Surrogate-model predictions

With ML-predicted HSE06, we obtain for a N atom occupying a Ge site paired with a F interstitial in diamond-cubic Ge (Fd-3m) a binding energy, neutral complex from neutral partners of 1.43 eV.
Calculations on Y occupying one Zr site in the first coordination shell of one Mn atom in an interstitial position in HfZrO4 (Pc) (an ordered alloy) with surrogate HSE06 yield a binding energy evaluated at the conduction band's bottom of -0.09 eV.